cubic CsBr(110)/monoclinic V2O5(001); ML-r2SCAN+rVV10; shortest distance across the interface: 3.1 angstrom
Hf2NbTl in Cmcm, no. 63; ML-r²SCAN; cohesive energy (E_coh): 5.4 eV/atom
SrHf15Si16 in Cm; ML-r²SCAN; Q_LSP (−ε′/ε″) at 633 nm: 0.0
MnNa in F-43m, no. 216; ML-r²SCAN; stiffness matrix element C12: 19 GPa
Ti2CuCr in Fm-3m; ML-r²SCAN; shear wave velocity: 2.9 km s⁻¹
MoRh5Pt2 in Pbam; ML-r²SCAN; density of states at the Fermi level with spin-orbit coupling: 0.9 per eV per atom
Ac2N6P2Zr in R-3m, no. 166; ML-r²SCAN; E_g (r2SCAN, no SOC): 2.0 eV
orthorhombic Ca2Ge, La_Ca defect, in the growth that favours it most; ML-r2SCAN with HSE06 band edges (remark: further charges may be stable); defect formation energy ΔH_D,q (q = +1, E_F = E_V): -0.3 eV